Output of a DFT surrogate for real and hypothetical materials.

With ML-r2SCAN+rVV10, we obtain for the (101) VK₂CsSe₄ surface [Pnma] an ionization potential (IP) of 4.29 eV.

Calculations on the (130) In₂BaO₄ surface [Cmcm] with ML-r2SCAN meta-GGA yield an ionization potential (IP) of 4.63 eV.

Calculations on the (130) AgLi₃S₂ surface [Ibam] with ML-r2SCAN meta-GGA yield an ionization potential (IP) of 4.68 eV.

With ML-r2SCAN+rVV10, we obtain for the (110) LiMg₃PdP₃O₁₂ surface [C2/c] an ionization potential (IP) of 5.24 eV.

With ML-r2SCAN+rVV10, we obtain for the (01-18) YCe₃Cs₄S₈ surface [R-3m] an ionization potential (IP) of 2.21 eV.

With ML-r2SCAN meta-GGA, we obtain for the (11-1) VO surface [R-3m] an ionization potential (IP) of 2.59 eV.

With ML-r2SCAN+rVV10, we obtain for the (310) surface of Ca9Zn2Sb3As4P [Pm-3m] an ionization potential (IP) of 3.31 eV.

Calculations on the (010) Zr₂GaMn₂LaN₆ surface [Cm] with ML-r2SCAN meta-GGA yield an ionization potential (IP) of 3.55 eV.